{"formula": "Mg5Ga2 on GaN(000-1)", "xc": "ML-r2SCAN", "interfacial energy per unit area (γ_int) [J m-2]": 0.79}
{"formula": "InAs (110) with a Pd₂Ga overlayer", "xc": "ML-r2SCAN", "interfacial energy per unit area (γ_int) [J m-2]": 0.74}
{"formula": "AlN (0001) with a RhSn₂ overlayer", "xc": "ML-r2SCAN", "interfacial energy per unit area (γ_int) [J m-2]": 2.05}
{"formula": "Cd₂SeTe (110) with a ScAu overlayer", "xc": "ML-r2SCAN", "interfacial energy per unit area (γ_int) [J m-2]": -0.38}
{"formula": "Si (100) with a Ta₃Au overlayer, with Ge segregation", "xc": "ML-r2SCAN", "interfacial energy per unit area (γ_int) [J m-2]": 0.77}
{"formula": "β-Ga₂O₃ (001) with a Ti₂Pd overlayer", "xc": "ML-r2SCAN", "interfacial energy per unit area (γ_int) [J m-2]": -2.75}
{"formula": "ScSe on InP(110)", "xc": "ML-r2SCAN", "interfacial energy per unit area (γ_int) [J m-2]": 0.00}
{"formula": "MoIr3 on InGaAs2(001)", "xc": "ML-r2SCAN", "interfacial energy per unit area (γ_int) [J m-2]": 1.34}
{"formula": "CdS (0001̄) with a Ti overlayer", "xc": "ML-r2SCAN", "interfacial energy per unit area (γ_int) [J m-2]": -2.04}
{"formula": "4H-SiC (0001̄) with a LaTe overlayer", "xc": "ML-r2SCAN", "interfacial energy per unit area (γ_int) [J m-2]": 1.92}
{"formula": "Nb2AlC on Si(111), with segregated Te", "xc": "ML-r2SCAN", "interfacial energy per unit area (γ_int) [J m-2]": 0.63}
{"formula": "O-terminated diamond (111) with a MnSi overlayer", "xc": "ML-r2SCAN", "interfacial energy per unit area (γ_int) [J m-2]": -3.46}
{"formula": "SrGe on BeTe(001)", "xc": "ML-r2SCAN", "interfacial energy per unit area (γ_int) [J m-2]": -0.86}
{"formula": "InAs (110) with an YIr₂ overlayer", "xc": "ML-r2SCAN", "interfacial energy per unit area (γ_int) [J m-2]": 0.43}
{"formula": "AlGaN₂ (0001) with a NiSi₂ overlayer", "xc": "ML-r2SCAN", "interfacial energy per unit area (γ_int) [J m-2]": 1.16}
{"formula": "MgB2 on InAs(001)", "xc": "ML-r2SCAN", "interfacial energy per unit area (γ_int) [J m-2]": 0.77}
{"formula": "GaN (101̄0) with a Zn overlayer", "xc": "ML-r2SCAN", "interfacial energy per unit area (γ_int) [J m-2]": 1.23}
{"formula": "InAlAs₂ (001) with a RuO₂ overlayer", "xc": "ML-r2SCAN", "interfacial energy per unit area (γ_int) [J m-2]": -3.39}
{"formula": "GaAs (100) with a TaGe₂ overlayer", "xc": "ML-r2SCAN", "interfacial energy per unit area (γ_int) [J m-2]": 1.21}
{"formula": "GaSb (100) with a Ga overlayer", "xc": "ML-r2SCAN", "interfacial energy per unit area (γ_int) [J m-2]": 0.60}
{"formula": "SiGe (110) with a WN overlayer", "xc": "ML-r2SCAN", "interfacial energy per unit area (γ_int) [J m-2]": -1.16}
{"formula": "Cd on InAlP2(110)", "xc": "ML-r2SCAN", "interfacial energy per unit area (γ_int) [J m-2]": 0.56}
{"formula": "AlGaN₂ (0001) with an ErAu overlayer", "xc": "ML-r2SCAN", "interfacial energy per unit area (γ_int) [J m-2]": 0.46}
{"formula": "ZnSe (110) with a TaRu overlayer", "xc": "ML-r2SCAN", "interfacial energy per unit area (γ_int) [J m-2]": 0.76}
{"formula": "H-terminated diamond (111) with a ZrZn₂ overlayer", "xc": "ML-r2SCAN", "interfacial energy per unit area (γ_int) [J m-2]": 0.42}
{"formula": "4H-SiC (0001̄) with an Y₂Au overlayer", "xc": "ML-r2SCAN", "interfacial energy per unit area (γ_int) [J m-2]": 1.27}
{"formula": "Rh3Se8 on Si(111), with segregated Mg", "xc": "ML-r2SCAN", "interfacial energy per unit area (γ_int) [J m-2]": 0.05}
{"formula": "V3B2 on InGaP2(001)", "xc": "ML-r2SCAN", "interfacial energy per unit area (γ_int) [J m-2]": 0.84}
{"formula": "C49-TiSi2 on β-Ga2O3(001)", "xc": "ML-r2SCAN", "interfacial energy per unit area (γ_int) [J m-2]": -0.74}
{"formula": "C49-TiSi2 on c-BN(110)", "xc": "ML-r2SCAN", "interfacial energy per unit area (γ_int) [J m-2]": 3.10}
{"formula": "Ge (100) with a VNi₂ overlayer", "xc": "ML-r2SCAN", "interfacial energy per unit area (γ_int) [J m-2]": 0.72}
{"formula": "NiBi2 on 6H-SiC(0001)", "xc": "ML-r2SCAN", "interfacial energy per unit area (γ_int) [J m-2]": 1.13}